Estimated by a model fitted to DFT

{"formula": "film of β-DyH2(110) on orthorhombic BaCu2S2(001)", "xc": "ML-predicted r²SCAN+rVV10", "remark": "this method failed a lab check: work of separation", "ideal work of separation (W_sep) [J/m^2]": 1.8}
{"formula": "Cmcm LaRh(010) on P4/nmm Ba2OTe(001)", "xc": "ML-predicted r²SCAN+rVV10", "remark": "this method failed a lab check: work of separation", "ideal work of separation (W_sep) [J/m^2]": 0.5}
{"formula": "film of cubic SrHg(110) on orthorhombic AuSn4(001)", "xc": "ML-predicted r²SCAN+rVV10", "ideal work of separation (W_sep) [J/m^2]": 1.6}
{"formula": "film of hexagonal close-packed Os(10-11) on cubic ThN(111)", "xc": "ML-predicted r²SCAN+rVV10", "ideal work of separation (W_sep) [J/m^2]": 4.6}